## LiMgGaIrN2O11 (space group No. 2)
ML-r²SCAN results
E_f: -1.2 eV/atom